Task: estimate the ML-r²SCAN result for trigonal Ni-Cu-Al compound Ni$_{2}$CuAl$_{3}$ (P$\bar{3}$m1, no. 164).
Answer: lowest bulk plasmon energy 18 eV